rock-salt ThP(100) on an orthorhombic GeF2(100) substrate by ML-r²SCAN+rVV10 (remark: this method failed a lab check) → work of separation 1.16 J/m²
amorphous Hf-La-Ba-O (cation ratio Hf:La:Ba = 70:22:8) by ML-r²SCAN+rVV10 (remark: a learned potential made the glass) → Young's modulus 112 GPa
Fm-3m CoSi2(111) on Pnma Ni2Si(101) by ML-r²SCAN+rVV10 (remark: this method failed a lab check) → work of separation 3.54 J/m²
S5SrU2 in P21/c by ML-r2SCAN → formation energy -2.03 eV/atom
Sr3HfCu4F18 in P3121 by ML-HSE06 → electronic permittivity 2.21
Ni(111)/MgGa2O4(001) stack by ML-r²SCAN+rVV10 with HSE06 band edges → electron barrier 1.68 eV
potassium triniobate in Cmcm by ML-r2SCAN → shear modulus 24.6 GPa
amorphous Dy0.7Zr0.3O1.65 on SiGe by ML-r²SCAN with hybrid band edges (remark: a learned potential made the glass; this method failed a lab check; 4f levels left out) → electron barrier 1.98 eV
AlCu2In15ScZn2 in P4/mmm by ML-r2SCAN → plasma frequency 5.94 eV
a-SiO2/a-HfO2 heterostructure with a ternary oxide interlayer of 75 cation% Bi and 25 cation% Sn by ML-r2SCAN (remark: a learned potential made the glass; this method failed a lab check; the HfO2 is largely crystalline) → threshold shift -0.538 V
BC14NSi16 in Pmm2 by ML-r2SCAN → static dielectric constant 9.9
(001)-oriented Pd5Pt4V2 surface in P2/m by ML-r2SCAN → work function 5.02 eV